Surrogate-model predictions for known or invented materials (not first-principles results)

Pd20Te7 (01-12) on Mo5Si3 (110) was studied in ML-r²SCAN+rVV10 (remark: this method failed a lab check), where its work of separation equals 3.5 J/m².
Within ML-DFT (r2SCAN), trigonal In12Ga6Bi in P31m is found to have a plasma frequency of 5.1 eV.